Estimates from a network trained on simulations for materials that may not exist

With ML-r2SCAN+rVV10 with HSE06 band edges, we obtain for P-3m1 MgAl2C2(0001) on P3121 Te(10-10) a valence offset (film less substrate) of -0.1 eV.

With ML-r2SCAN+rVV10 with HSE06 band edges, we obtain for a Ca₂SnO₄(010) [Pbam]/BaSiO₃(001) [P2₁2₁2₁] stack a valence offset (film less substrate) of 0.7 eV.

Calculations on a CuAlSe₂(110) [I4̄2d]/HgF₂(110) [Fm3̄m] stack with ML-r2SCAN+rVV10 with HSE06 band edges yield a valence offset (film less substrate) of 2.1 eV.

Calculations on a ZnSe(110) [F4̄3m]/CdP₂(010) [Pna2₁] stack with ML-r2SCAN+rVV10 with HSE06 band edges yield a valence offset (film less substrate) of -0.7 eV.

Calculations on a GeAsSe(001) [Pnna]/TiS₂(0001) [P3̄m1] stack with ML-r2SCAN+rVV10 with HSE06 band edges yield a valence offset (film less substrate) of -0.3 eV.

With ML-r2SCAN+rVV10 with HSE06 band edges, we obtain for a KH(110) [Fm3̄m]/ZnSiAs₂(110) [I4̄2d] stack a valence offset (film less substrate) of -2.2 eV.

Calculations on a Na₂Se(110) [Fm3̄m]/CdZnTe₂(100) [P4̄m2] [zincblende (110)] stack with ML-r2SCAN+rVV10 with HSE06 band edges yield a valence offset (film less substrate) of -1.4 eV.

Calculations on a Zn₂SiO₄(213̄1) [R3̄]/SnSe₂(0001) [P3̄m1] stack with ML-r2SCAN+rVV10 with HSE06 band edges yield a valence offset (film less substrate) of -0.9 eV.

With ML-r2SCAN+rVV10 with HSE06 band edges, we obtain for Fm-3m LaP(100) on P-4m2 InGaAs2(100) [zincblende (110)], fit 2 a valence offset (film less substrate) of 0.1 eV.

Calculations on a RbBr(110) [Fm3̄m]/ZnSe(100) [F4̄3m] stack, coincidence cell 2 with ML-r2SCAN+rVV10 with HSE06 band edges yield a valence offset (film less substrate) of -1.9 eV.

Calculations on a Ca₂Ge(011) [Pnma]/CsPbBr₃(010) [Pnma] stack with ML-r2SCAN+rVV10 with HSE06 band edges yield a valence offset (film less substrate) of 1.4 eV.

With ML-r2SCAN+rVV10 with HSE06 band edges, we obtain for a MgAl₂O₄(110) [Fd3̄m]/ZnGeP₂(110) [I4̄2d] stack a valence offset (film less substrate) of -3.6 eV.